Estimated by a model fitted to DFT

{"compound": "Fm-3m La(111) on P42/mnm TaO2(100)", "method": "ML-estimated r2SCAN+rVV10", "work of separation per unit area [J m⁻²]": 2}